- La₂TaSbO₈(100) (I4̄m2, #119): an ML model of the study of adsorption in HSE06 (starting from r2SCAN's structures) adsorption energy of OH by HSE06 2.09 eV
- LiZn4Ga (P21/m), (100) surface: an ML model of the study of adsorption in HSE06+D4 (starting from r2SCAN's structures) adsorption energy of H by HSE06+D4 0.07 eV
- Ce₂NPd(001) (P4/mmm, #123): an ML model of the study of adsorption in HSE06+D4 (starting from r2SCAN's structures) adsorption energy of CO by HSE06+D4 -2.11 eV
- Zr₅Ge₆(010) (Cmmm, #65): ML-RPBE adsorption energy of N by RPBE -0.30 eV
- Pt3In2Si (Cmcm), (010) surface: ML-RPBE adsorption energy of H by RPBE -0.21 eV
- Ni5Ga2Si (I4/mmm), (116) surface: ML-DFT-r2SCAN adsorption energy of H2O by r2SCAN -0.56 eV
- NiTe₄Rh(0001) (P3̄m1, #164): an ML model of the study of adsorption in HSE06+D4 (starting from r2SCAN's structures) adsorption energy of CO by HSE06+D4 -0.26 eV
- Ga5O6 (C2/m), (100) surface: ML-DFT-r2SCAN adsorption energy of H2O by r2SCAN -0.74 eV
- Mg₅Rh₄Hg₂(101) (P4/mmm, #123): ML-RPBE adsorption energy of N by RPBE -0.11 eV
- Nb₃C₂S₂(0001) (P3̄m1, #164): an ML model of the study of adsorption in HSE06 (starting from r2SCAN's structures) adsorption energy of H by HSE06 0.19 eV
- Nb₃C(010) (Pmmn, #59): an ML model of the study of adsorption in HSE06 (starting from r2SCAN's structures) adsorption energy of H by HSE06 -1.23 eV
- BaTbCuS₃(110) (Cmcm, #63): an ML model of the study of adsorption in HSE06 (starting from r2SCAN's structures) adsorption energy of O by HSE06 1.39 eV
- praseodymium aluminate(210) (Pnma, #62): an ML model of the study of adsorption in HSE06+D4 (starting from r2SCAN's structures) adsorption energy of OH by HSE06+D4 1.08 eV
- Ca5Ti2ZnIr10 (P4/mmm), (001) surface: ML-DFT-r2SCAN adsorption energy of N by r2SCAN -0.36 eV
- Y₂Ni₄GaSn₃(001) (P4̄m2, #115): ML-RPBE adsorption energy of H by RPBE -0.34 eV
- indium(III) arsenate(110) (C222₁, #20): an ML model of the study of adsorption in HSE06 (starting from r2SCAN's structures) adsorption energy of NH3 by HSE06 -1.17 eV
- RuCoB(101) (Fmmm, #69): an ML model of the study of adsorption in HSE06+D4 (starting from r2SCAN's structures) adsorption energy of S by HSE06+D4 -2.30 eV
- Sc₂Pt₁₂C₇(101̄1) (P6̄, #174): ML-DFT-r2SCAN adsorption energy of F by r2SCAN -1.50 eV
- W₁₇O₄₇(001) (P2/m, #10): ML-RPBE adsorption energy of H by RPBE -0.21 eV
- Sc8BiSb5 (I-4), (001) surface: ML-DFT-r2SCAN adsorption energy of O by r2SCAN -2.85 eV
- NbCrAl(001) (Cmcm, #63): an ML model of the study of adsorption in HSE06+D4 (starting from r2SCAN's structures) adsorption energy of H by HSE06+D4 -1.01 eV
- Sc₃CuC₄(121) (Immm, #71): ML-DFT-r2SCAN adsorption energy of F by r2SCAN -2.78 eV
- Ag₃Au₄Ge(301) (I4/mmm, #139): an ML model of the study of adsorption in HSE06+D4 (starting from r2SCAN's structures) adsorption energy of S by HSE06+D4 -0.62 eV
- InPdSb(001) (Pnma, #62): an ML model of the study of adsorption in HSE06+D4 (starting from r2SCAN+rVV10's structures) adsorption energy of CO by HSE06+D4 -0.47 eV